Estimates, from a fitted model

compound | ML-estimated second-order elastic constant C12 [GPa]
Er₂S₀.₉₅W₀.₀₅O₂ 93
Fe0.92Mn0.08 111
Cu₀.₆₅Ag₀.₃₅I 28.4
Cu₀.₉₆K₀.₀₄O 84
K₀.₃Cs₀.₇LiSO₄ 23.6
ordered Ge₀.₅Si₀.₅O₂ [I4₁/amd] 45.9
Yb₂Pt₁₇ 173
Sr₅Mn₂B₂O₁₂ 68
TiTaTe 61
BaF₃K 22.8
Cr₂Nb₂O₁₁ 32.7
TmP 27.3
Yb₃B₄PO₁₃ 54
CsZnCl₃ 9.0
Mn₃N₇ 35.1
HoSiNi₂B₂ 121
Rb₅Zr₂F₁₃ 16.6
Cu0.05Ag0.95 90
Ni₀.₉₉₇₇Au₀.₀₀₂₃ 154
Ho₂Zr₂O₇ 104
Ni₃.₀₄Pt₀.₀₄₄Al₀.₈₃₆Ta₀.₀₈ 153
Sr(BrO₃)₂ 22.7
SrTlFeHF₄ 37.3
Ni3Al6GeO14 152